Surrogate-model predictions

ML-predicted HSE06 gives the complex formed by a lutetium substitutional on gallium and an aluminum substitutional on gallium in CuAu-I ordered InGaAs<sub>2</sub> [No. 115] (modeled as an ordered alloy) a binding energy (positive if they attract) (between neutral defects) of -0.01 eV.

surrogate HSE06 predicts that the complex formed by a molybdenum substitutional on boron and a lanthanum substitutional on boron in hexagonal BN has a binding energy (positive if they attract) (La_B(+1) + Mo_B(+2) → La_B–Mo_B(+3)) of 0.35 eV.

ML-HSE06 gives Al on Hf's site next to interstitial Be in HfO2 [Pca21] a binding energy (positive if they attract) (Al_Hf(-1) + Be_i(0) → Al_Hf–Be_i(-1)) of 0.53 eV.

ML-estimated HSE06 predicts that Bi on C's site next to interstitial Na in 4H-SiC [P63mc] has a binding energy (positive if they attract) (Bi_C(-1) + Na_i(+1) → Bi_C–Na_i(0)) of 0.93 eV.

ML-HSE06 predicts that the complex formed by an oxygen interstitial and interstitial fluorine in beta-Ga<sub>2</sub>O<sub>3</sub> [No. 12] (remark: shallow levels aren't counted) has a transition level above valence band (+1/0) of 0.98 eV.

estimated HSE06 predicts that As on Al's site next to Mg on Al's site in alpha-Al2O3 [R-3c] has a binding energy (positive if they attract) (As_Al(0) + Mg_Al(-1) → As_Al–Mg_Al(-1)) of 0.1 eV.

ML-estimated HSE06 predicts that Ta<sub>i</sub> diffusion in bulk 2H-MoS<sub>2</sub> (1+ charge state) has a migration barrier of 1.57 eV.

surrogate r2SCAN predicts that N<sub>i</sub> diffusion in rutile GeO<sub>2</sub> (3+ charge state) has a migration barrier of 1.15 eV.